formula  symmetry  method  result
AlLa2SrN  P4/mmm, #123  ML-r2SCAN+rVV10  ω_p 1.95 eV
Pt3Hf4B6  C2/m, #12  ML-r2SCAN  ω_p 3.23 eV
GaIrRh2  Immm, #71  ML-r2SCAN  ω_p 5.22 eV
InGaBa  P3, #143  ML-r2SCAN  ω_p 1.39 eV
Mo6NiFeV9Al2  I-4, #82  ML-r2SCAN  ω_p 2.57 eV
YCuBi2  Cmcm  ML-r2SCAN  ω_p 4.43 eV
CuCoSc2C  R-3, #148  ML-r2SCAN  ω_p 2.30 eV
V6Mn5Fe  Immm  ML-r2SCAN  ω_p 4.23 eV
PtLa2Ge6  C2/m, #12  ML-r2SCAN  ω_p 2.67 eV
La4GeB2O2  P-6m2, #187  ML-r2SCAN  Drude plasma frequency calculated with r2SCAN 2.47 eV
Zn4Ni4Y3  Immm, #71  ML-r2SCAN  ω_p 3.93 eV
La2Mg16In  R3m  ML-r2SCAN  ω_p 2.79 eV
Al3La2Sr3Si2S2  P-6m2, #187  ML-r2SCAN  ω_p 2.35 eV
NiMn2S4  Ima2, #46  ML-r2SCAN  ω_p 1.67 eV
Al2FeGe  Amm2, #38  ML-r2SCAN  ω_p 3.05 eV
Zn2Rh3  P4/mmm, #123  ML-r2SCAN  Drude plasma frequency calculated with r2SCAN 4.93 eV
InPt6Pd  Amm2, #38  ML-r2SCAN  ω_p 4.68 eV
Ir3RhLa2P4  P-4m2, #115  ML-r2SCAN  ω_p 3.36 eV
RhPt2IrSc4  Cmcm, #63  ML-r2SCAN  ω_p 4.70 eV
Cu3TiSr4  P4/mmm, #123  ML-r2SCAN  ω_p 2.71 eV
Al6ScY  P4/nmm, #129  ML-r2SCAN  ω_p 5.30 eV
Co3TlMn3Li2Se9  P2_1/m, #11  ML-r2SCAN  ω_p 1.21 eV
PdIrCr  P4/nmm, #129  ML-r2SCAN  ω_p 4.39 eV
CuSc6Se5  C2/m, #12  ML-r2SCAN  ω_p 2.26 eV